Estimates, from a fitted model

For each compound: ML-estimated band gap [eV]; ML-estimated θ_D [K]; ML-estimated enthalpy of formation ΔH_f [eV/atom]
Ba2As2O5: 3.61, 271, -2.36
Ti1.1Zr0.9WO5: 0.97, 491, -2.93
KTlBr<sub>2</sub>: 3.63, 129, -1.42
Mg<sub>0.35</sub>Zn<sub>0.65</sub>WO<sub>4</sub>: 3.92, 392, -2.29
Tl<sub>2</sub>Zn<sub>3</sub>S<sub>4</sub>: 2.50, 212, -0.74
SeI<sub>4</sub>: 1.20, 103, 0.03
NaSmSiSe<sub>4</sub> (P2<sub>1</sub>/c): 2.53, 204, -1.37
Sm<sub>1.4</sub>Gd<sub>0.6</sub>Te<sub>3</sub>: 0.54, 194, -1.62